# Neural-network predictions for possibly hypothetical materials

Within ML-r²SCAN, PdSb2 on Cd2SeTe(001) is found to have an interfacial energy γ of 0.78 J/m².
SrGe on F-terminated diamond(001) was studied in ML-r²SCAN, where its interfacial energy γ equals -3.56 J/m².
Within ML-r²SCAN, a Fe contact on 4H-SiC (0001) is found to have an interfacial energy γ of 4.31 J/m².
Within ML-r²SCAN, a FeB4 contact on AlSb (001) is found to have an interfacial energy γ of 1.49 J/m².
a ZrAl3 contact on β-Ga2O3 (001) was studied in ML-r²SCAN, where its interfacial energy γ equals -1.64 J/m².
a Sc5Si3 contact on 3C-SiC (110) was studied in ML-r²SCAN, where its interfacial energy γ equals 1.81 J/m².
Within ML-r²SCAN, a TaIr3 contact on c-BN (001) is found to have an interfacial energy γ of 4.55 J/m².
Within ML-r²SCAN, a CuAl contact on β-Ga2O3 (100) is found to have an interfacial energy γ of -2.50 J/m².